Q: What does ML-r2SCAN+U+rVV10 give for the (010) surface of Lu5Cu3O12 (Pc)?
A: The ionization potential (IP) is 5.97 eV.

Task: estimate the ML-r2SCAN result for tetragonal AgTeIr₂O₇ (P4₂/mnm).
Answer: bulk modulus B 191 GPa

Q: What does an ML model of a dielectric-dependent hybrid with spin–orbit coupling give for the KTaₓNb₁₋ₓO₃ (x = 0.5)/NaSbO₃ heterojunction grown on KTaO₃(001) (remark: this method failed a lab check)?
A: The conduction band offset of NaSbO₃ with respect to KTa₀.₅Nb₀.₅O₃ is -0.99 eV.

Q: What does ML-PBEsol give for hexagonal UNi₂ (P6/mmm)?
A: The ΔHf is -0.16 eV per atom.